Approximate values from a learned model for materials that may not exist (not simulated directly).

[ML-DFT (r2SCAN)] tetragonal B₂MgRu₅Zr₂ (P4/mbm, No. 127): calculated density = 9.0 g/cm³